Predictions of a model fitted to DFT for known or invented materials:

ML-r2SCAN run on orthorhombic Mg4TlGaB4 [Pmmm] finished: B_0 = 82 GPa
ML-r2SCAN run on hexagonal VMnC [P-62m] finished: B_0 = 224 GPa